Approximate values: calculated results with some random noise added.

For sodium hopping between interstitial positions in wurtzite BeO (+1 charge state), the upper bound on the migration barrier (in all three dimensions) expected from approximate r2SCAN is about 1.13 eV.
Turning to As migration by the vacancy mechanism in BN (P63/mmc, hexagonal, on N's site, paired with a vacancy of N, charge +1), the approximate r2SCAN upper bound on the migration barrier (in all three dimensions) amounts to about 5.12 eV.
Estimated upper bound on the migration barrier (in all three dimensions) for Ga migration by the interstitial mechanism in GeO2 (P3121, α-quartz, charge +3) (approximate r2SCAN): 1.4 eV.
The entry for phosphorus hopping between interstitial positions in ordered crystalline ZnGaInO4 (+5 charge state) (remark: In r2SCAN a form with the displaced host atom further from the guest, or the host further rearranged, lies up to 0.3 eV below the lowest compact form) records the approximate r2SCAN upper bound on the migration barrier (within the (0 0 1) plane) as about 2.84 eV.
The approximate r2SCAN data give the upper bound on the migration barrier (in all three dimensions) for Ar migration by the interstitial mechanism in HfO2 (Pca21, polar orthorhombic, charge 0) as about 3.00 eV.
Approximate r2SCAN upper bound on the migration barrier (in all three dimensions) for magnesium hopping between interstitial positions in 4H-SiC (+2 charge state): 3.74 eV.
For the upper bound on the migration barrier (within the (0 0 1) plane) of gold hopping between interstitial positions in ordered crystalline ZnGaInO4 (+1 charge state) (remark: r2SCAN's barrier changed by +0.31 eV from the smaller supercell to the larger, so it may not be converged in the cell's size), approximate r2SCAN yields about 1.21 eV.
Property: upper bound on the migration barrier (in all three dimensions); system: Cl migration by the interstitial mechanism in InGaAs2 (P-4m2, ordered zinc-blende, charge +1); approximate r2SCAN value: about 1.90 eV.
Method: approximate r2SCAN; property: upper bound on the migration barrier (in all three dimensions); structure: chlorine hopping between interstitial positions in α-quartz GeO2 (+1 charge state); value: 1.46 eV.
